Surrogate-model predictions

- Cu₃Sn (021)/Ag (110) interface: surrogate r2SCAN+rVV10 ideal work of separation 1.96 J/m2
- Ni₃N (101̄1)/Xe (110) interface: surrogate r2SCAN+rVV10 (remark: this method failed a lab check: work of separation) ideal work of separation 0.34 J/m2